Machine-learning estimates, not calculations

Q: What does estimated HSE06 give for N on C's site next to Ti on C's site in 4H-SiC (P63mc) (remark: shallow levels aren't counted)?
A: The (+/0) donor level above the valence band is 2.65 eV.

Q: What does ML-estimated HSE06 give for substitutional zirconium on the hafnium site next to nickel at an interstitial site in zircon-type hafnium silicate?
A: The pair binding energy ((Zr_Hf–Niᵢ)[3-] formed from Zr_Hf[-] + Niᵢ[2-], > 0 is attractive) is -0.21 eV.

Q: What does ML-predicted HSE06 give for K on Si's site next to N on Si's site in diamond cubic Si (Fd-3m)?
A: The pair binding energy (neutral defects, > 0 is attractive) is 2.76 eV.

Q: What does estimated HSE06 give for substitutional beryllium on the zinc site next to substitutional phosphorus on the selenium site in zinc selenide?
A: The pair binding energy (Fermi level at the valence band maximum, > 0 is attractive) is 0.26 eV.

Task: estimate the ML-estimated HSE06 result for Ca on Hf's site next to P on O's site in monoclinic HfO2 (P21/c).
Answer: pair binding energy ((Ca_Hf–P_O)[3-] formed from Ca_Hf[2-] + P_O[-], > 0 is attractive) -0.48 eV

Q: What does ML-HSE06 give for substitutional manganese on the gallium site next to copper at an interstitial site in CuAu-type InGaAs₂ (ordered alloy phase)?
A: The pair binding energy (neutral defects, > 0 is attractive) is 1.01 eV.

Task: estimate the ML-estimated HSE06 result for substitutional iron on the silicon site next to substitutional antimony on the silicon site in β-silicon nitride.
Answer: pair binding energy (Fermi level in the middle of the gap, > 0 is attractive) 0.7 eV

Q: What does ML-HSE06 give for As on N's site next to B on Al's site in wurtzite AlN (P63mc)?
A: The pair binding energy ((As_N–B_Al)[2+] formed from As_N[2+] + B_Al[0], > 0 is attractive) is 1.97 eV.

Q: What does ML-HSE06 give for substitutional titanium on the gallium site next to cobalt at an interstitial site in IGZO (P2/m) (ordered alloy phase) (remark: shallow levels aren't counted)?
A: The (3+/2+) triple donor level above the valence band is 1.49 eV.

Q: What does estimated HSE06 give for substitutional aluminum on the gallium site next to substitutional tantalum on the gallium site in gallium nitride?
A: The pair binding energy ((Al_Ga–Ta_Ga)[2+] formed from Al_Ga[0] + Ta_Ga[2+], > 0 is attractive) is 0 eV.

Task: estimate the ML-HSE06 result for substitutional manganese on the cerium site next to substitutional tantalum on the cerium site in cubic ceria (remark: shallow levels aren't counted).
Answer: (2-/3-) triple acceptor level above the valence band 3.51 eV

Task: estimate the estimated HSE06 result for substitutional nitrogen on the oxygen site next to cobalt at an interstitial site in monoclinic gallium oxide.
Answer: pair binding energy (Fermi level at the host's own trapped hole's level, > 0 is attractive) -2.62 eV

Task: estimate the estimated HSE06 result for substitutional chlorine on the oxygen site next to substitutional hafnium on the zirconium site in monoclinic zirconia.
Answer: pair binding energy ((Cl_O–Hf_Zr)[3+] formed from Cl_O[3+] + Hf_Zr[0], > 0 is attractive) -0.04 eV

Q: What does ML-HSE06 give for substitutional yttrium on the indium site next to chlorine at an interstitial site in bixbyite indium oxide?
A: The pair binding energy ((Y_In–Clᵢ)[+] formed from Y_In[0] + Clᵢ[+], > 0 is attractive) is 0.26 eV.

Q: What does surrogate HSE06 give for substitutional sodium on the tungsten site next to chlorine at an interstitial site in 2H-tungsten diselenide?
A: The pair binding energy ((Na_W–Clᵢ)[-] formed from Na_W[2-] + Clᵢ[+], > 0 is attractive) is 1.81 eV.

Q: What does ML-predicted HSE06 give for hafnium on the oxygen site next to a native oxygen interstitial in HZO (Pc) (ordered alloy phase)?
A: The pair binding energy ((Hf_O–Oᵢ)[4+] formed from Hf_O[6+] + Oᵢ[2-], > 0 is attractive) is 3.84 eV.

Q: What does surrogate HSE06 give for substitutional manganese on the silicon site next to substitutional tantalum on the silicon site in disilicon dinitride oxide (Cmc2₁)?
A: The pair binding energy (neutral defects, > 0 is attractive) is 3.04 eV.

Q: What does ML-predicted HSE06 give for substitutional aluminum on the gallium site next to substitutional hafnium on the gallium site in gallium phosphide?
A: The pair binding energy (neutral defects, > 0 is attractive) is 0.01 eV.

Task: estimate the ML-HSE06 result for interstitial C next to interstitial H in rutile TiO2 (P42/mnm) (remark: shallow levels aren't counted).
Answer: (+/0) donor level above the valence band 2.96 eV

Task: estimate the ML-HSE06 result for substitutional copper on the aluminum site next to substitutional niobium on the aluminum site in sapphire (alumina) (remark: shallow levels aren't counted).
Answer: (-/2-) double acceptor level above the valence band 6.09 eV

Q: What does ML-HSE06 give for Vac_Mg-mediated Na_Mg diffusion in magnesium oxide (-3 charge state)?
A: The migration barrier is 2.08 eV.

Task: estimate the ML-predicted HSE06 result for substitutional strontium on the gallium site next to nitrogen at an interstitial site in gallium arsenide.
Answer: pair binding energy (neutral defects, > 0 is attractive) 0.99 eV

Task: estimate the surrogate HSE06 result for substitutional antimony on the molybdenum site next to carbon at an interstitial site in 2H-molybdenum disulfide (P6₃/mmc).
Answer: pair binding energy ((Sb_Mo–Cᵢ)[+] formed from Sb_Mo[-] + Cᵢ[2+], > 0 is attractive) 1.29 eV

Task: estimate the ML-estimated HSE06 result for substitutional hafnium on the tin site next to nickel at an interstitial site in rutile tin dioxide.
Answer: pair binding energy ((Hf_Sn–Niᵢ)[+] formed from Hf_Sn[0] + Niᵢ[+], > 0 is attractive) 0.19 eV

Task: estimate the ML-estimated HSE06 result for substitutional silicon on the lanthanum site next to carbon at an interstitial site in A-type lanthanum oxide (remark: shallow levels aren't counted).
Answer: (3+/+) transition level above the valence band 3.07 eV

Q: What does estimated r2SCAN give for K migration by the vacancy mechanism in Ru (P63/mmc) (hcp, on Ru's site, paired with a vacancy of Ru)?
A: The migration barrier is 2.67 eV.

Task: estimate the ML-predicted HSE06 result for F on O's site next to W on Ge's site in α-quartz GeO2 (P3121).
Answer: pair binding energy ((F_O–W_Ge)[0] formed from F_O[0] + W_Ge[0], > 0 is attractive) 1.51 eV

Task: estimate the ML-estimated HSE06 result for Vac_P-mediated Cl_P diffusion in indium phosphide (+3 charge state).
Answer: migration barrier 2.24 eV

Task: estimate the ML-estimated HSE06 result for Ca on B's site next to Zr on B's site in BN (F-43m) (remark: shallow levels aren't counted).
Answer: (-/2-) double acceptor level below the conduction band 0.22 eV

Q: What does ML-HSE06 give for C on Te's site next to interstitial Cu in zinc-blende CdTe (F-43m) (remark: shallow levels aren't counted)?
A: The (+/-) transition level above the valence band is 0.19 eV.

Task: estimate the surrogate r2SCAN result for vanadium migration by the interstitial mechanism in SiO2 (P3221) (α-quartz, charge +1).
Answer: migration barrier 0.78 eV

Task: estimate the estimated HSE06 result for substitutional phosphorus on the oxygen site next to substitutional zinc on the zirconium site in zircon (ZrSiO₄) (remark: shallow levels aren't counted).
Answer: (2-/3-) triple acceptor level above the valence band 3.93 eV